Estimates, from a fitted model

For each compound: ML-estimated enthalpy of formation [eV/atom]; ML-estimated volume per atom [Å³]; ML-estimated bulk modulus [GPa]; ML-estimated highest zone-centre phonon frequency [cm⁻¹]; ML-estimated thermal conductivity [W/mK]
Cu2S3 (space group Cmc21, #36) is -0.19 17.6 64 448 9.4
Ba2EuTa2In4O14 is -2.73 13.7 150 803 1.84
ZnO3 is -0.66 11.4 71 1033 3.14
LuBr3 (space group R-3) is -2.12 33 16 209 1.55
Cs3CrF6 is -3.07 21 30 501 0.83
Ta2Ge is -0.38 16.7 210 276 13.6
LaMg3Ga3Sb3As3 is -0.55 26 53 289 2.14
BSeCl is -0.56 25 11 1014 4.05
InSi is 0.08 23 59 330 14.9
KSn2 is -0.26 35 23 175 1.56
PbBr4 is -0.56 36 11 225 0.55
Mn3SnIr is -0.19 15.3 120 270 7.1
Ag3WO3N is -0.79 15.0 60 979 0.89
GaI is -0.43 33 20 131 1.13
Sr3N2 (space group Ia-3) is -0.69 23 61 427 2.47
Na4Be3O5 is -2.36 11.0 72 1002 4.85
CuAuI3Br2 is -0.26 32 16 216 0.500
Mg12Si7 is -0.21 21 56 295 6.6
BaTi3ZrO9 (space group P-6c2) is -3.42 13.5 120 868 1.70
Sm2MgSe4 is -1.92 28 58 243 1.88
LuTeBr is -1.72 33 25 180 2.00
KZr2TcSe8 is -1.08 26 27 303 1.58
N0.1Si0.9 is -0.07 17.7 100 684 13.3
Y2C2O2 is -2.33 14.4 110 1711 7.3
Al5As4Se is -0.69 23 68 393 19.7
LaBr5 (space group P21/m, #11) is -1.58 35 14 235 0.58
Na2GeTe3 is -0.61 31 19 248 0.70
BiF4 is -2.06 15.0 29 568 1.54
PdCo5 is -0.01 11.8 190 272 92
La2.96Gd0.04Fe5O12 is -2.56 12.9 140 732 3.94
La2Mg3Sb2P2 is -1.07 27 53 306 2.20
SrTa4Co4 is -0.12 16.4 140 301 8.5